These calculated values have been blurred a little, so none is exact.

Question: For C on O's site next to Zr on Hf's site in monoclinic HfO2 (P21/c), what is the pair binding energy for neutral pair from neutral constituents (isolated defects minus complex) in approximate HSE06 hybrid DFT? Answer: -0.1 eV.
Q: What is the approximate HSE06 hybrid DFT pair binding energy for neutral pair from neutral constituents (isolated defects minus complex) for the Mg-Y pair (Mg(Al)–Y(Al)) in corundum (Al2O3)? A: 0.80 eV.
Checked the approximate HSE06 hybrid DFT pair binding energy for neutral pair from neutral constituents (isolated defects minus complex) for the N-H pair (N(O)–H(i)) in anatase TiO2 (I41/amd) and got 3.0 eV.
The short answer is that the approximate HSE06 hybrid DFT pair binding energy for neutral pair from neutral constituents (isolated defects minus complex) for the Mg-vacancy pair (Mg(Si)–Va(N)) in β-Si3N4 is about 4.69 eV.
System: the Cd-Cd pair (Cd(Ga)–Cd(Ga)) in wurtzite GaN (P63mc); functional: approximate HSE06 hybrid DFT; pair binding energy for neutral pair from neutral constituents (isolated defects minus complex): about 0.00 eV.
Note on the Sn-F pair (Sn(Ge)–F(i)) in diamond-cubic Ge: pair binding energy for neutral pair from neutral constituents (isolated defects minus complex) with approximate HSE06 hybrid DFT is about -0.53 eV.
Going by approximate HSE06 hybrid DFT, the pair binding energy for neutral pair from neutral constituents (isolated defects minus complex) for C on N's site next to interstitial H in wurtzite GaN (P63mc) should be 3.64 eV.
Here the pair binding energy for neutral pair from neutral constituents (isolated defects minus complex) for the Nb-H pair (Nb(Ti)–H(i)) in anatase TiO2 is given by approximate HSE06 hybrid DFT as 0.40 eV.
In the case of Ti on Mg's site next to a vacancy of O in MgO (Fm-3m), the pair binding energy for neutral pair from neutral constituents (isolated defects minus complex) from approximate HSE06 hybrid DFT is 0.9 eV.
In approximate HSE06 hybrid DFT, the pair binding energy for neutral pair from neutral constituents (isolated defects minus complex) associated with the F-vacancy pair (F(O)–Va(Ge)) in rutile GeO2 (P42/mnm) (remark: the host may rearrange around F_O–v_Ge(0); F_O–v_Ge can rearrange into a lower defect; v_Ge(0) can rearrange into a lower defect; the host may rearrange around v_Ge(0); v_Ge can rearrange into a lower defect) is about 3.81 eV.
Method: approximate HSE06 hybrid DFT; property: pair binding energy for neutral pair from neutral constituents (isolated defects minus complex); structure: Al on Hf's site next to Al on Zr's site in HfZrO4 (Pc, an ordered alloy) (remark: the host may rearrange around Al_Hf–Al_Zr(0)); value: 1.0 eV.
The value we adopt for the approximate HSE06 hybrid DFT pair binding energy for neutral pair from neutral constituents (isolated defects minus complex) of the F-Sb pair (F(O)–Sb(Ge)) in rutile GeO2 is about 0.32 eV.
What does approximate HSE06 hybrid DFT give for the pair binding energy for neutral pair from neutral constituents (isolated defects minus complex) of the C-vacancy pair (C(P)–Va(P)) in ZB InP? about 1.2 eV.
This section concerns the Sn-vacancy pair (Sn(Ga)–Va(In)) in InGaZnO4 (P2/m, ordered alloy) (remark: Sn_Ga–v_In(0) can rearrange into a lower defect; Sn_Ga–v_In can rearrange into a lower defect; the host may rearrange around v_In(0)), whose pair binding energy for neutral pair from neutral constituents (isolated defects minus complex) in approximate HSE06 hybrid DFT is about 2.25 eV.
The approximate HSE06 hybrid DFT prediction for the pair binding energy for neutral pair from neutral constituents (isolated defects minus complex) of the P-vacancy pair (P(Si)–Va(Si)) in 3C-SiC (remark: P_Si–v_Si can rearrange into a lower defect; v_Si can rearrange into a lower defect) is 1.12 eV.
In the approximate HSE06 hybrid DFT description of the C-P pair (C(N)–P(Si)) in β-Si3N4 (P63/m), the pair binding energy for neutral pair from neutral constituents (isolated defects minus complex) is about 4.48 eV.
Note on the Be-O pair (Be(Ga)–O(N)) in wurtzite GaN (P63mc): pair binding energy for neutral pair from neutral constituents (isolated defects minus complex) with approximate HSE06 hybrid DFT is 4.0 eV.
With approximate HSE06 hybrid DFT, the pair binding energy for neutral pair from neutral constituents (isolated defects minus complex) for the Al-F pair (Al(Hf)–F(O)) in monoclinic HfO2 is about 5.56 eV.
